Estimates, from a fitted model

For each compound: ML-estimated Poisson's ratio; ML-estimated heat of formation [eV/at.]; ML-estimated thermal conductivity κ [W/(m K)]; ML-estimated Debye θ [K]; ML-estimated bulk modulus B [GPa]
GeMn2N: 0.25, -0.36, 10.7, 426, 121
Cu2SnO4 (copper tin oxide) [Pbam]: 0.31, -1.26, 5.3, 424, 129
Sr0.42Ca0.58Al2Ge2 [P-3m1]: 0.22, -0.45, 4.58, 348, 61
Ti2Cr3C4N: 0.24, -0.57, 16.5, 758, 271
C4NV3Zr2 [Fm-3m]: 0.22, -0.88, 17.9, 709, 238
La2EuTaO7 (lanthanum europium tantalum oxide): 0.28, -3.64, 1.69, 383, 141
Hf8NO9Ti2: 0.27, -2.77, 4.37, 412, 202
CaCo1.588Ni0.302Ge1.6As0.4: 0.25, -0.53, 18.5, 354, 94
Ge6Hf3Si: 0.23, -0.55, 11.1, 363, 126
MgAlCu2: 0.28, -0.17, 130, 382, 96
Ba3Br3I6Sb: 0.30, -1.61, 0.315, 125, 18.7
Ti2BiS: 0.28, -0.96, 4.86, 280, 98
Cu2CoSn intermetallic: 0.33, -0.01, 51, 312, 138
Zn5Fe intermetallic: 0.29, -0.04, 17.1, 331, 104